# Surrogate-model predictions for possibly hypothetical materials

Ba2MgAg5 (P1) | ML-DFT (r2SCAN) | plasma frequency: 3.0 eV
Sr2AlMnO6 (No. 194) | ML-DFT (r2SCAN) | estimated band gap: 0.0 eV
Y21ScCo14Ni7Pt (Pbcm) | ML-DFT (r2SCAN) | plasma frequency: 1.7 eV
Ba2BiAlTe5 (No. 36) | ML-r2SCAN+rVV10 | shear modulus: 16 GPa
amorphous Ta35Ti26La26Nb13 oxide | ML-DFT (r2SCAN) (remark: a learned potential made the glass) | static dielectric constant: 23
orthorhombic Pb3O4(100) on a 6H SiC(10-10) substrate | ML-r2SCAN+rVV10 with HSE06 band edges | valence offset (film less substrate): 0.0 eV
Sc5PdAl4 (P4/mmm) | ML-DFT (r2SCAN) | plasma frequency: 3.2 eV
Be5Ta4O15 (P-3m1), Be vacancy, in the growth that favours it most | ML-r2SCAN with HSE06 band edges (remark: further charges may be stable) | formation energy with Fermi level in mid gap: 1.7 eV
Sb (R-3m), dilute Ti solute | ML-r2SCAN+rVV10 | heat of solution from its element: 0.7 eV
trigonal AlPO4(10-10) with a hexagonal Pt2B(0001) overlayer | ML-r2SCAN+rVV10 (remark: this method failed a lab check) | work of separation: 0.6 J/m²
KGa(SeO4)2 (R-3) | ML-DFT (r2SCAN) | mean electron effective mass: 0.5 m_e
SrCaFeBiO6 (P42/nnm) | ML-DFT (r2SCAN) | mean electron effective mass: 0.5 m_e
bilayer K2MgS2O6(H2O)2 | ML-r2SCAN+rVV10 (remark: this method failed a lab check) | work of separation: 0.46 J/m²
TlPaCdO5 (No. 15) | ML-DFT (r2SCAN) | estimated band gap: 1.9 eV
C13H13N3O6 (No. 2) | ML-r2SCAN+rVV10 | mean electron effective mass: 8 m_e
Ni6Cu5Ga (No. 71) | ML-DFT (r2SCAN) | formation energy: 0.0 eV/atom